Estimates, from a fitted model

# ML-estimated band gap [eV]
Tl<sub>2</sub>Fe<sub>0.04</sub>Mn<sub>1.96</sub>O<sub>7</sub> = 1.6
Ca0.6NO3SbSr1.4 = 2.6
Cd<sub>0.2</sub>Ga<sub>0.9</sub>Sb<sub>0.8</sub>Te<sub>0.1</sub> = 0.69
Cr5K0.25S8Tl0.75 (space group C2/m) = 1.0
Ho<sub>2</sub>SnTe<sub>4</sub> = 0.54
tetragonal Cu<sub>2</sub>ZnSn<sub>0.21</sub>Ge<sub>0.79</sub>Se<sub>4</sub> (space group I-4, #82) = 1.3
CuGa<sub>0.63</sub>In<sub>0.37</sub>Te<sub>2</sub> = 1.2
As<sub>2</sub>SI<sub>2</sub>O<sub>11</sub> = 3.4
Sr4Bi6S13 = 1.1
FeAlSbO4 (space group Pnma) = 2.4
NaBa<sub>4</sub>C<sub>3</sub>Cl<sub>3</sub>N<sub>6</sub> = 4.7
Cs<sub>3</sub>Tm<sub>2</sub>MoClO<sub>7</sub> = 3.4
CsGa<sub>2</sub>Ag<sub>3</sub>Te<sub>5</sub> = 1.3
Fe0.9595Co0.0505Se = 0.9
K3CeP1.8As0.2S8 (space group P21/c) = 2.5
Cs3SbBiBr9 = 2.4
Hf2O4Sb = 1.9
MgBe<sub>0.2</sub>Zn<sub>1.8</sub>P<sub>2</sub> = 1.7
Nd(ScSe<sub>2</sub>)<sub>3</sub> = 1.1
RbYO<sub>2</sub> = 5.6
EuGa1.95Cr0.05Se4 = 2.1
SrAgBiS<sub>3</sub> = 1.4
LiLaSe₁.₉Te₀.₁ = 2.4
EuBa<sub>2</sub>Sb<sub>2</sub> = 0.9